Machine-learning estimates for possibly hypothetical materials

Formula & Symmetry & Theory & Remark & Highest zone-center phonon [cm-1] \\
\hline
Sc2IrZn8 & P4/mmm & ML-DFT-r2SCAN & without LO-TO splitting & 251 \\